crystal & space group & method & result \\
\hline
BiScO2 & P32, #145 & ML-r²SCAN+rVV10, quasi-harmonic to first order & average linear CTE at 300 K (r2SCAN) 8.3 ppm/K \\
Y3Lu3GeS5 & Cmcm & ML-r²SCAN & average linear thermal expansion coefficient at 300 K 11.2 ppm/K \\
TmTiGe & Pnma, #62 & ML-r²SCAN & average linear thermal expansion coefficient at 300 K 9.7 ppm/K \\
TiTaAuN & P-3m1 & ML-r²SCAN, quasi-harmonic to first order & average linear CTE at 300 K (r2SCAN) 8.8 ppm/K \\
ZnGaPS & Pmm2 & ML-r²SCAN+rVV10, quasi-harmonic to first order & average linear CTE at 300 K (r2SCAN) 6.4 ppm/K \\
Ta4GeC2N & P-6m2 & ML-r²SCAN, quasi-harmonic to first order & average linear CTE at 300 K (r2SCAN) 6.6 ppm/K \\
BaSrCa2SiGe & Cmc21 & ML-r²SCAN, quasi-harmonic to first order & average linear CTE at 300 K (r2SCAN) 14.4 ppm/K \\
Y2CdN & Cmcm & ML-r²SCAN, quasi-harmonic to first order & average linear CTE at 300 K (r2SCAN) 11.1 ppm/K \\
Mg14Mn2AlGaPd4 & Amm2, #38 & ML-r²SCAN, quasi-harmonic to first order & average linear CTE at 300 K (r2SCAN) 17.2 ppm/K \\
Nb2C & P-3m1, #164 & ML-r²SCAN, quasi-harmonic to first order & average linear CTE at 300 K (r2SCAN) 4.5 ppm/K \\
NbGe2Te3 & Pmm2 & ML-r²SCAN & average linear thermal expansion coefficient at 300 K 13.4 ppm/K \\
LiRhGa2 & Cmcm, #63 & ML-r²SCAN, quasi-harmonic to first order & average linear CTE at 300 K (r2SCAN) 16.6 ppm/K \\
LaRuAl4 & Pmma & ML-r²SCAN & average linear thermal expansion coefficient at 300 K 9.7 ppm/K \\
K3ZrSi3Po3 & P63 & ML-r²SCAN & average linear thermal expansion coefficient at 300 K 20.9 ppm/K \\
PdTe & P63/mmc & ML-r²SCAN, quasi-harmonic to first order & average linear CTE at 300 K (r2SCAN) 14.9 ppm/K \\
CaPt12B6 & R-3m & ML-r²SCAN, quasi-harmonic to first order & average linear CTE at 300 K (r2SCAN) 8.1 ppm/K \\